an ML model of a learned potential predicts that amorphous Sc67Si33 oxynitride with 31% N has a mass per unit volume of 3.54 g/cm3.
an ML model of a learned potential gives non-crystalline Te0.36As0.25Si0.2Ge0.13Se0.06 a mass per unit volume of 4.54 g/cm3.
an ML model of a learned potential predicts that non-crystalline Se0.77Sb0.13As0.1 has a mass per unit volume of 4.57 g/cm3.
an ML model of a learned potential gives amorphous Si85Sc15 oxynitride with 6% N a mass per unit volume of 2.41 g/cm3.
an ML model of a learned potential gives non-crystalline Se0.66Sb0.12S0.12Si0.1 a mass per unit volume of 3.95 g/cm3.
an ML model of a learned potential predicts that non-crystalline Ge-S (40 at.% S, balance Ge) has a mass per unit volume of 3.85 g/cm3.
an ML model of a learned potential predicts that non-crystalline Te0.89Al0.11O1.94 has a mass per unit volume of 4.57 g/cm3.
an ML model of a learned potential gives non-crystalline Se0.39S0.25Ga0.2As0.16 a mass per unit volume of 3.96 g/cm3.
an ML model of a learned potential gives non-crystalline Se-Ge-Te (30 at.% Ge and 20 at.% Te, balance Se) a mass per unit volume of 4.36 g/cm3.
an ML model of a learned potential gives non-crystalline La0.42Si0.35Mg0.23O1.56 a mass per unit volume of 4.54 g/cm3.
an ML model of a learned potential predicts that non-crystalline gallium tantalum oxynitride (Ta/(Ga+Ta) = 0.15, N/(N+O) = 0.24) has a mass per unit volume of 5.10 g/cm3.
an ML model of a learned potential predicts that non-crystalline Si0.9Sc0.1O1.95 has a mass per unit volume of 2.27 g/cm3.
an ML model of a learned potential gives amorphous As18Sb19Si11Te45Se7 a mass per unit volume of 5.13 g/cm3.
an ML model of a learned potential predicts that non-crystalline aluminum silicon tantalum oxynitride (Si/(Al+Si+Ta) = 0.32, Ta/(Al+Si+Ta) = 0.06, N/(N+O) = 0.14) has a mass per unit volume of 3.17 g/cm3.
an ML model of a learned potential gives non-crystalline tantalum silicon scandium oxynitride (Si/(Ta+Si+Sc) = 0.37, Sc/(Ta+Si+Sc) = 0.18, N/(N+O) = 0.13) a mass per unit volume of 5.11 g/cm3.
an ML model of a learned potential predicts that amorphous Si27Ge7Se66 has a mass per unit volume of 3.17 g/cm3.